Within ML-r²SCAN with HSE06 band edges, LaCu$_2$ deposited on SiGe(001) (remark: this method failed a lab check) is found to have a Φ$_{Bn}$ of 0.37 eV.
SnP3 on SiGe(001) was studied in ML-r²SCAN with HSE06 band edges (remark: this method failed a lab check), where its Φ$_{Bn}$ equals 0.45 eV.
Within ML-r²SCAN with HSE06 band edges, Zr$_3$Cu$_4$Si$_2$ deposited on InAlP$_2$(001) (remark: this method failed a lab check) is found to have a Φ$_{Bn}$ of 1.00 eV.
Within ML-r²SCAN with HSE06 band edges, ScB12 on β-Ga2O3(010) (remark: this method failed a lab check) is found to have a Φ$_{Bn}$ of 0.20 eV.